None of the values below was calculated or measured; each is a machine-learned estimate of what the named method would yield. Some random noise has been added.

The ML-estimated r2SCAN number for the solute segregation energy (energy with the dopant at its preferred interface site less that with it in the semiconductor) of Nb on Ge(001) with interstitial Ti at the interface (remark: an idealized interface) is -2.3 eV.
The table lists the ML-estimated r2SCAN interface segregation energy for Ni3Ge (Cu3Au type) on Si(111) with Al at a site normally held by Si at the interface (remark: an idealized interface) as -1.1 eV.
For the pair dissociation energy (energy needed to split the neutral pair into isolated neutral defects) of a pair of adjacent defects in bulk 2H-WS2 comprising the N_i defect and an interstitial vanadium atom, ML-estimated HSE06 yields 2.3 eV.
With the ML-estimated HSE06 functional, the interstitial binding energy (relative to the existing neutral cluster and a distant neutral interstitial, positive if bound) for the complex formed when one Ag atom in an interstitial position joins a vacancy with four As on neighbouring lattice sites in Ge (Fd-3m) works out to 2.8 eV.
Based on ML-estimated r2SCAN, the segregation energy (dopant energy at the best interface site minus that inside the semiconductor) for Ga substituting for Si at the plane of contact between PtGe and Si(111) (remark: an idealized interface) is estimated at about -0.97 eV.
At the ML-estimated r2SCAN level, the best-site segregation energy (interface minus semiconductor interior) for the Bi-on-Si substitution placed at the amorphous Ba0.8La0.2O1.1-on-Si(001) interface (remark: an idealized interface; a learned potential made the glass) is -1.2 eV.
The ML-estimated r2SCAN+rVV10 value of the relaxed work of separation (cost per unit area of detaching the film, with the impurity on the more favourable face) for NiAl(110) in contact with K-ended cubic perovskite-type KMgF3(001) across an interface containing 5.3 atoms of O per square nanometre (remark: this method failed a lab check: a work of adhesion's change between two substrates) is 0.5 J/m2.
In the ML-estimated HSE06 description of the nearest-neighbour configuration of a single Cu atom replacing Si and an interstitial N atom in silicon (remark: all defects neutral), the defect-defect binding energy is about 1.52 eV.
According to ML-estimated r2SCAN, the interfacial work of separation for Ir(111) bonded to YF3(111) (β-YF3 structure) with B at a dose of 5.0e14 cm^-2 in between (remark: not checked against measurements) equals 0.6 J/m².
Entry for a layer of Pd(111) on a substrate of ZrO2(110) (polar orthorhombic hafnia structure) with an amount of B equivalent to 0.09 ML sandwiched between them (remark: not checked against measurements): ML-estimated r2SCAN film-substrate work of separation (including relaxation, with the impurity remaining on the surface where it is more stable) = about 1.5 J/m².
In the case of ZnS with an extra N atom between lattice sites sitting right next to Al substituting for Zn, the neutral-state binding energy from ML-estimated HSE06 is about 3.1 eV.
Based on ML-estimated r2SCAN+rVV10, the work of separation after relaxation for rock salt-type NbN(001) covered first with Mn at an areal density of 7.5 nm^-2 and then with Au(111) (remark: this method has passed no lab check, and failed one on pairs that react) is estimated at 3.4 J/m².
